Neural-network predictions for materials that may not exist

With ML-r2SCAN with HSE06 band edges, we obtain for an Al dopant on a Sn site in SnSe₂ (#122) (remark: further charges may be stable) an ε(−/0) − E_v of 0.4 eV. Calculations on an Ag vacancy defect in AgBSeO (#9) with ML-DD-RSH-CAM (remark: further charges may be stable) yield an ε(−/0) − E_v of 0.2 eV.